Estimates for ideal, clean interfaces

hexagonal WN (10-10)/orthorhombic NiSb2 (101) interface | ML-estimated r2SCAN+rVV10 | W_sep: 0.8 J m-2
P63/mmc Sm(0001) on R-3m LaCuO2(01-12) | ML-estimated r2SCAN+rVV10 (remark: this method failed a lab check: work of separation) | W_sep: 1.6 J m-2
Fd-3m ZrW2(100) on Fm-3m Al(110) | ML-estimated r2SCAN+rVV10 | W_sep: 4.4 J m-2
Fm-3m InTe(100) on Fm-3m RbBr(100) | ML-estimated r2SCAN+rVV10 (remark: this method failed a lab check: work of separation) | W_sep: 0.2 J m-2
Fm-3m Rh(100) on Fm-3m SrSe(100) | ML-estimated r2SCAN+rVV10 (remark: this method failed a lab check: work of separation) | W_sep: 1.7 J m-2
orthorhombic TaNi3 (010)/orthorhombic BaGeO3 (001) interface | ML-estimated r2SCAN+rVV10 (remark: this method failed a lab check: work of separation) | W_sep: 1.6 J m-2
trigonal Ag2F (10-10)/trigonal PtSe2 (0001) interface | ML-estimated r2SCAN+rVV10 | W_sep: 0.7 J m-2
P21/c Pd7Se2(001) on I-42m Cu2CdSnS4(001) | ML-estimated r2SCAN+rVV10 (remark: this method failed a lab check: work of separation) | W_sep: 1.2 J m-2
Fm-3m Pt(100) on Pnma IrGe(101) | ML-estimated r2SCAN+rVV10 | W_sep: 3.8 J m-2
hexagonal Zn (0001)/cubic TiC (100) interface | ML-estimated r2SCAN+rVV10 | W_sep: 1.9 J m-2
tetragonal Cu2S (101)/orthorhombic Sb2Se3 (100) interface | ML-estimated r2SCAN+rVV10 | W_sep: 0.5 J m-2
cubic PtIn2 (111)/tetragonal Bi2OS2 (001) interface | ML-estimated r2SCAN+rVV10 (remark: this method failed a lab check: work of separation) | W_sep: 0.5 J m-2